Values estimated by a neural network (not first-principles results):

Si–Mg–O–N glass (34.8 at.% Si, 6.6 at.% Mg, 23.4 at.% O and 35.2 at.% N); ML-r²SCAN with HSE06's shift (remark: a learned potential made the glass; this method failed a lab check); predicted Tauc gap 4.99 eV
GaInSr₃ (C2/m), (201̄) surface; ML-r²SCAN; work function 2.66 eV
Ga₂InF₉ (P321), (101̄0) surface; ML-r²SCAN; surface energy 0.78 J/m2
GeTeO4 (I41md); ML-r²SCAN+U and HSE06; static permittivity 25.3